Machine-learning estimates, not calculations

I-42m Cu2CdGeTe4(001) on Pm-3m CsAu(100) by ML-predicted r²SCAN+rVV10 → separation work 0.7 J m-2
CuAu(101)/Y-terminated aluminium diboride-type YB2(0001) by ML-predicted r²SCAN+rVV10 (remark: this method has passed no lab check, and failed one on pairs that react) → ideal work of separation (W_sep) 3 J m-2
In(101) covered by TaGe2(0001) by ML-predicted r²SCAN+rVV10 → separation work 1.68 J m-2
Cd(0001) covered by Ti5Al2C3(0001) by ML-predicted r²SCAN+rVV10 → separation work 3.05 J m-2
1T'-MoTe2(001) covered by Pd7Se4(110) by ML-predicted r²SCAN+rVV10 → separation work 0.98 J m-2
Pm-3n Mo3Ga(111) on Pnnm Ti2Se(110) by ML-predicted r²SCAN+rVV10 → separation work 4.15 J m-2
Ti5Si4(001) covered by NbRu(101) by ML-predicted r²SCAN+rVV10 → separation work 4.3 J m-2
Pm-3m VIr3(100) on C2/m TaAs2(20-1) by ML-predicted r²SCAN+rVV10 → separation work 3.92 J m-2
TiAl3(001) covered by Ti2InN(0001) by ML-predicted r²SCAN+rVV10 → separation work 4.59 J m-2
Pmmn TaNi3(010) on Fm-3m Cu(110) by ML-predicted r²SCAN+rVV10 → separation work 4.16 J m-2
Sc(0001)/zircon-type HfSiO4(101) by ML-predicted r²SCAN+rVV10 (remark: this method failed a lab check: a work of adhesion's change between two substrates) → ideal work of separation (W_sep) 2.04 J m-2
Ca4P2O(101) covered by cubic GaN(110) by ML-predicted r²SCAN+rVV10 → separation work 1.37 J m-2
I4/mmm Gd2BiO2(001) on P-43m Cu3NbSe4(110) by ML-predicted r²SCAN+rVV10 (remark: this method failed a lab check: work of separation) → separation work 1.75 J m-2
triclinic HfZrO4(001) [baddeleyite (001)] covered by Mn2Au(001) by ML-predicted r²SCAN+rVV10 (remark: this method failed a lab check: work of separation) → separation work 1.78 J m-2
Pbca HfO2(001) on Fm-3m TbN(100) by ML-predicted r²SCAN+rVV10 → separation work 1.95 J m-2
PdSb2(111) covered by CuTe(001) by ML-predicted r²SCAN+rVV10 → separation work 0.93 J m-2
Ir3Si4(100) covered by Ho(10-10) by ML-predicted r²SCAN+rVV10 → separation work 4.17 J m-2
P63/mmc Re(10-11) on R-3m CaCN2(01-12) by ML-predicted r²SCAN+rVV10 (remark: this method failed a lab check: work of separation) → separation work 1.19 J m-2
MgO2H2(0001) covered by MgPSe3(0001) by ML-predicted r²SCAN+rVV10 → separation work 0.23 J m-2
AgBr(100) covered by Bi(0001) by ML-predicted r²SCAN+rVV10 (remark: this method failed a lab check: work of separation) → separation work 0.51 J m-2
YRh2(100) covered by ZrTe3(001) by ML-predicted r²SCAN+rVV10 → separation work 1.72 J m-2
YRh2(111) covered by Pb(111) by ML-predicted r²SCAN+rVV10 → separation work 2.46 J m-2
Ag(111) covered by Rh(100) by ML-predicted r²SCAN+rVV10 → separation work 3.18 J m-2
Ti5Se4(110) covered by LaPb3(100) by ML-predicted r²SCAN+rVV10 → separation work 1.04 J m-2